Crystal & Method & Remark & Result \\
\hline
chalcopyrite CuAlTe$_2$ (110)/hexagonal BaAgP (0001) & ML-r2SCAN+rVV10 with HSE06 band edges & - & CBM of CuAlTe$_2$ relative to BaAgP 0.0 eV \\
rhombohedral GeTe (11$\bar{2}$0)/orthorhombic ScAlN$_2$ (010) [wurtzite (10-10)], coincidence cell 2 & ML-r2SCAN+rVV10 with HSE06 band edges & - & CBM of GeTe relative to ScAlN$_2$ -1.3 eV \\
tetragonal MgF$_2$ (100)/perovskite YScO$_3$ (100), coincidence cell 2 & ML-r2SCAN+rVV10 with HSE06 band edges & - & CBM of MgF$_2$ relative to YScO$_3$ 0.1 eV \\
monoclinic ScNbO$_4$ (010)/antifluorite Na$_2$Te (110) & ML-r2SCAN+rVV10 with HSE06 band edges & - & CBM of ScNbO$_4$ relative to Na$_2$Te -0.2 eV \\
trigonal CaO$_2$H$_2$ (0001)/orthorhombic KAuO$_2$ (011) & ML-r2SCAN+rVV10 with HSE06 band edges & - & CBM of CaO$_2$H$_2$ relative to KAuO$_2$ 2.6 eV \\
antifluorite K$_2$Te (111)/TiO$_2$ (101) (I4$_1$/amd) & ML-r2SCAN+rVV10 with HSE06 band edges & - & CBM of K$_2$Te relative to TiO$_2$ 2.1 eV \\
Fm-3m KI(100) on F-43m LiAlSi(110) & ML-r2SCAN+rVV10 with HSE06 band edges & - & CBM of KI relative to LiAlSi 1.1 eV \\
monoclinic ZrSe$_3$ (001)/cubic AlP (110) & ML-r2SCAN+rVV10 with HSE06 band edges & - & CBM of ZrSe$_3$ relative to AlP -1.1 eV \\
F-43m CdSe(110) on I-42d MgGeAs2(100) & ML-r2SCAN+rVV10 with HSE06 band edges & - & CBM of CdSe relative to MgGeAs$_2$ -0.9 eV \\
tetragonal CuAlS$_2$ (101)/orthorhombic BaNb$_2$O$_6$ (021) & ML-r2SCAN+rVV10 with HSE06 band edges & - & CBM of CuAlS$_2$ relative to BaNb$_2$O$_6$ 1.7 eV \\
tetragonal TlInTe$_2$ (110)/tetragonal BaMoO$_4$ (001) & ML-r2SCAN+rVV10 with HSE06 band edges & - & CBM of TlInTe$_2$ relative to BaMoO$_4$ -1.0 eV \\
Fm-3m CeO2(111) on Fd-3m Si(110), fit 3 & ML-r2SCAN+rVV10 with HSE06 band edges & - & CBM of CeO$_2$ relative to Si 0.2 eV \\
hexagonal BN (0001)/cubic CeO$_2$ (111) & ML-r2SCAN+rVV10 with HSE06 band edges & - & CBM of BN relative to CeO$_2$ 3.2 eV \\
Fm-3m K2O(111) on P-4m2 Si3Ge(110) [diamond structure (100)] & ML-r2SCAN+rVV10 with HSE06 band edges & - & CBM of K$_2$O relative to Si$_3$Ge 1.9 eV \\
scheelite-type HfGeO$_4$ (001)/cubic BeSe (111)A & ML-r2SCAN+rVV10 with HSE06 band edges & - & CBM of HfGeO$_4$ relative to BeSe -1.0 eV \\
trirutile Bi$_2$MgO$_6$ (100)/tetragonal BiOF (001) & ML-r2SCAN+rVV10 with HSE06 band edges & - & CBM of Bi$_2$MgO$_6$ relative to BiOF -3.6 eV \\
rhombohedral NaErS$_2$ (10$\bar{1}$4)/cubic CdTe (100), coincidence cell 2 & ML-r2SCAN+rVV10 with HSE06 band edges & 4f levels left out & CBM of NaErS$_2$ relative to CdTe 0.4 eV \\
Pm-3m CsPbF3(110) on P63/mmc YSF(0001) & ML-r2SCAN+rVV10 with HSE06 band edges & - & CBM of CsPbF$_3$ relative to YSF -0.2 eV \\
tetragonal InGaP$_2$ (100) [zincblende (110)]/hexagonal MoTe$_2$ (0001) & ML-r2SCAN+rVV10 with HSE06 band edges & - & CBM of InGaP$_2$ relative to MoTe$_2$ 0.4 eV \\
rock-salt KF (100)/hexagonal MoSe$_2$ (0001) & ML-r2SCAN+rVV10 with HSE06 band edges & - & CBM of KF relative to MoSe$_2$ 4.4 eV \\
cubic K$_2$SiF$_6$ (110)/rhombohedral GeSb$_2$Te$_4$ (0001) & ML-r2SCAN+rVV10 with HSE06 band edges & - & CBM of K$_2$SiF$_6$ relative to GeSb$_2$Te$_4$ 4.2 eV \\
cubic CdSe (110)/tetragonal BaTiO$_3$ (110) & ML-r2SCAN+rVV10 with HSE06 band edges & - & CBM of CdSe relative to BaTiO$_3$ -0.2 eV \\
hexagonal ZnS (0001)A/tetragonal MnO$_2$ (110), coincidence cell 2 & ML-r2SCAN+rVV10 with HSE06 band edges & - & CBM of ZnS relative to MnO$_2$ 2.3 eV \\
tetragonal CuGaS$_2$ (110)/tetragonal PbTiO$_3$ (100), coincidence cell 2 & ML-r2SCAN+rVV10 with HSE06 band edges & - & CBM of CuGaS$_2$ relative to PbTiO$_3$ 0.6 eV \\